Machine-learning estimates for real and hypothetical materials.

When double-layer AuGeSe3 is calculated with ML-r²SCAN+rVV10 (remark: this method failed a lab check), the interlayer separation energy is 0.296 J/m².